Predictions of a model fitted to DFT for possibly hypothetical materials

Task: estimate the ML-DFT (r2SCAN) result for CsZn(NH)(NH2) [P1].
Answer: electron effective mass 0.38 m_e

Task: estimate the ML-DFT (r2SCAN) result for Sr10(AsO4)6(CO3) [P1].
Answer: electron effective mass 0.53 m_e

Q: What does ML-r²SCAN+U give for Na9Cr3BO10 [P21]?
A: The electron effective mass is 3.4 m_e.

Task: estimate the ML-DFT (r2SCAN) result for LiPaSiO5 [C2/c].
Answer: electron effective mass 41 m_e

Task: estimate the ML-DFT (r2SCAN) result for Cs3PbF7 [Cm].
Answer: electron effective mass 1.19 m_e

Q: What does ML-DFT (r2SCAN) give for Bi7WSi8O28 [P1]?
A: The electron effective mass is 1.35 m_e.

Task: estimate the ML-r²SCAN+U result for Pb2MnO6 [P42/mnm].
Answer: electron effective mass 0.28 m_e

Task: estimate the ML-DFT (r2SCAN) result for Ca3Th2ZrN6 [C2/m].
Answer: electron effective mass 0.41 m_e

Task: estimate the ML-r²SCAN+rVV10 result for Ca2EuH6 [Pmc21].
Answer: electron effective mass 1.00 m_e

Task: estimate the ML-r²SCAN+rVV10 result for Ba3As14 [P21/c].
Answer: electron effective mass 0.86 m_e

Task: estimate the ML-DFT (r2SCAN) result for ZnCeF6 [R-3].
Answer: electron effective mass 48 m_e

Q: What does ML-r²SCAN+rVV10 give for Ta2WMo2O14 [Pm]?
A: The electron effective mass is 0.75 m_e.

Task: estimate the ML-DFT (r2SCAN) result for CaSb2O4 [Pbcm].
Answer: electron effective mass 0.92 m_e

Task: estimate the ML-DFT (r2SCAN) result for Rb3CrH2O2 [P212121].
Answer: electron effective mass 2.64 m_e

Q: What does ML-DFT (r2SCAN) give for LaCeO2S [P3m1]?
A: The electron effective mass is 2.49 m_e.

Q: What does ML-DFT (r2SCAN) give for RbCd(CO3)F [P-6c2]?
A: The electron effective mass is 0.56 m_e.

Task: estimate the ML-r²SCAN+rVV10 result for RbCuS [P3].
Answer: electron effective mass 0.44 m_e

Q: What does ML-DFT (r2SCAN) give for ZnGa2GeP4 [Pbam]?
A: The electron effective mass is 0.37 m_e.

Q: What does ML-DFT (r2SCAN) give for AlGaTeSe2 [R32]?
A: The electron effective mass is 0.41 m_e.

Task: estimate the ML-r²SCAN+U+rVV10 result for Cs4LiVCrBr11 [C2].
Answer: electron effective mass 10.4 m_e

Q: What does ML-DFT (r2SCAN) give for Y16CoW7O48 [P1]?
A: The electron effective mass is 18.5 m_e.

Q: What does ML-DFT (r2SCAN) give for CsTlCaF6 [P21/m]?
A: The electron effective mass is 0.96 m_e.

Task: estimate the ML-DFT (r2SCAN) result for AgPoH6 [R-3m].
Answer: electron effective mass 0.35 m_e

Q: What does ML-r²SCAN+U give for CsV3O(SeO4)(Se2O7)2 [Aem2]?
A: The electron effective mass is 5.1 m_e.

Task: estimate the ML-HSE06 with spin-orbit coupling where it matters result for ordered Mg0.25Zn0.75TiF6 [P1].
Answer: electron effective mass 18.9 m_e

Task: estimate the ML-DFT (r2SCAN) result for ordered Na4.5Li1.5Np2TaS9 [Cmmm].
Answer: electron effective mass 4.7 m_e

Q: What does ML-r²SCAN+rVV10 give for Na10H13N5O4 [P21]?
A: The electron effective mass is 0.52 m_e.

Task: estimate the ML-DFT (r2SCAN) result for GdLuO3 [R-3].
Answer: electron effective mass 0.75 m_e

Q: What does ML-DFT (r2SCAN) give for Sr6Er4HCl3O10 [I4/mmm]?
A: The electron effective mass is 0.87 m_e.

Q: What does ML-r²SCAN+rVV10 give for RbAlBr4 [Pnma]?
A: The electron effective mass is 0.38 m_e.

Q: What does ML-DFT (r2SCAN) give for Ca3Ga3IrO9 [P1]?
A: The electron effective mass is 0.47 m_e.

Q: What does ML-r²SCAN+rVV10 give for C12H11FeNO5S [P-1]?
A: The electron effective mass is 9.4 m_e.